# Estimates from a network trained on simulations for materials that may not exist

ML-r2SCAN+rVV10 with HSE06 band edges predicts that K2SiF6(111) (Fm-3m) grown on TiO2(110) (P4_2/mnm), fit 2 has a valence offset (film less substrate) of -2.11 eV.
ML-r2SCAN+rVV10 with HSE06 band edges gives PdS2(001) (Pbca) grown on SrBi2Ta2O9(100) (Cmc2_1) a valence offset (film less substrate) of 2.67 eV.